## CoSi₂ (110)/monolayer WSe₂ junction
ML-r2SCAN+rVV10 with HSE06 band edges results
remark: this method failed a lab check
electron barrier: 0.9 eV

## Im-3m Fe(111) on I-42d CuBS2(103)
ML-r2SCAN+rVV10 results
remark: this method failed a lab check
work of separation: 2.3 J/m²

## Zn2GeO3 (space group Fm-3c)
ML-DFT-r2SCAN results
mean linear thermal expansion at 300 K: 7 ppm/K

## WCr on amorphous HfO2 with 7 O/nm² between them
ML-DFT-r2SCAN results
remark: a learned potential made the glass
unrelaxed work of separation: 2.8 J/m²